# Properties predicted by machine learning for real and hypothetical materials

ML-r2SCAN predicts that LN (LiNbO3) in R3c has a highest lattice vibrational frequency of 908 cm^-1. ML-r2SCAN predicts that WSb2 in Cmce has a highest lattice vibrational frequency of 230 cm^-1. ML-r²SCAN+U predicts that AgAl(SeO4)2 in C2/m has a highest lattice vibrational frequency of 1000 cm^-1. ML-r²SCAN+U gives Mg2VO4 in C2 a highest lattice vibrational frequency of 780 cm^-1. ML-r2SCAN gives Cu3SiO2(VO4)2 in P21/m a highest lattice vibrational frequency of 1108 cm^-1. ML-r²SCAN+U gives Ag3InHfO5 in C2/m a highest lattice vibrational frequency of 691 cm^-1. ML-r²SCAN+U gives cobalt antimonate (CoSb2O6) in P42/mnm a highest lattice vibrational frequency of 797 cm^-1. ML-r2SCAN gives Cu3GeO2(AsO4)2 in P21/m a highest lattice vibrational frequency of 949 cm^-1. ML-r2SCAN predicts that RbPaAgF7 in C222 has a highest lattice vibrational frequency of 586 cm^-1. ML-r2SCAN predicts that ScF3 in Cmcm has a highest lattice vibrational frequency of 652 cm^-1. ML-r²SCAN+rVV10 gives LaGaOSe2 in Pca21 a highest lattice vibrational frequency of 510 cm^-1. ML-r2SCAN gives InCu2Si2S6 in P-6 a highest lattice vibrational frequency of 585 cm^-1. ML-r2SCAN gives Hf2Sc4MnPtSe12 in R3 a highest lattice vibrational frequency of 285 cm^-1. ML-r2SCAN gives InIrSe3 in C2/m a highest lattice vibrational frequency of 251 cm^-1. ML-r2SCAN predicts that As2ZnS4 in Cmmm has a highest lattice vibrational frequency of 351 cm^-1. ML-r²SCAN+rVV10 gives Sr5Se4S in I4/mmm a highest lattice vibrational frequency of 248 cm^-1.